Surrogate-model predictions

Formula & Symmetry & Case & Functional & Remark & Result \\
\hline
4H-SiC & P63mc & Cl_C-S_C complex & estimated HSE06 & shallow levels aren't counted & position of the +3/+1 level above the VBM 1.87 eV \\
monoclinic HfO2 & - & B at a Hf site paired with Ta at a Hf site & estimated HSE06 & - & energy released by the reaction B_Hf(0) + Ta_Hf(+1) → B_Hf–Ta_Hf(+1) 0.3 eV \\